These calculated values have been blurred a little, so none is exact.

For the Mg_{Ga}–Mn_{Ga} center in α-GaN, approximate HSE06 gives the binding energy (positive if they attract) (between neutral defects) as 1.82 eV.
Evaluating the binding energy (positive if they attract) (between neutral defects) for Be on Si's site next to S on C's site in 4H-SiC (P63mc) with approximate HSE06 gives about 6.74 eV.
In this work, the binding energy (positive if they attract) (between neutral defects) for the Cl_{Te}–H_{i} center in zinc-blende ZnTe at the approximate HSE06 level is 2.58 eV.
The approximate HSE06 functional places the binding energy (positive if they attract) (between neutral defects) for the Hf_{In}–Zn_{In} center in bixbyite In2O3 at about 2.32 eV.
[approximate HSE06] The binding energy (positive if they attract) (between neutral defects) for C on O's site next to F on O's site in alpha-Al2O3 (R-3c) is 5.48 eV.
The binding energy (positive if they attract) (between neutral defects) obtained with approximate HSE06 for the Ge_{Al}–v_{N} center in 2H-AlN is 3.7 eV.
If approximate HSE06 is used for the Al_{Si}–Y_{Hf} center in HfSiO4 (I41/amd), the resulting binding energy (positive if they attract) (between neutral defects) is about 0.73 eV.
The approximate HSE06 binding energy (positive if they attract) (between neutral defects) for the Sr_{Zr}–F_{i} center in m-ZrO2 (remark: Sr_Zr–F_i(0) can rearrange into a lower defect; the host may rearrange around Sr_Zr–F_i(0); Sr_Zr–F_i can rearrange into a lower defect; the host may rearrange around Sr_Zr(0); the host may rearrange around F_i(0); F_i can rearrange into a lower defect) is about 1.72 eV.
The predicted binding energy (positive if they attract) (between neutral defects) for the Na_{Cd}–v_{Te} center in zinc-blende CdTe, using approximate HSE06, is about 1.53 eV.
Property: binding energy (positive if they attract) (between neutral defects); system: the Mg_{Zn}–v_{In} center in InGaZnO4 (P2/m, alloy with ordered site occupancy) (remark: the host may rearrange around Mg_Zn–v_In(0); Mg_Zn–v_In can rearrange into a lower defect; the host may rearrange around v_In(0)); approximate HSE06 value: about -0.56 eV.
The short answer is that the approximate HSE06 binding energy (positive if they attract) (between neutral defects) for the B_{Ga}–Sc_{Ga} center in wurtzite GaN (P63mc) is 0.21 eV.
Approximate HSE06 puts the binding energy (positive if they attract) (between neutral defects) for the N_{O}–N_{O} center in quartz (SiO2) (P3221) (remark: the host may rearrange around N_O–N_O(0); N_O–N_O(0) may not be converged) at 1.02 eV.
For the binding energy (positive if they attract) (between neutral defects) for the Ca_{Al}–Ga_{Al} center in wurtzite AlN, the approximate HSE06 value is about -0.12 eV.
We consider the F_{O}–Ga_{Ge} center in rutile GeO2, for which the approximate HSE06 binding energy (positive if they attract) (between neutral defects) is about 3.84 eV.
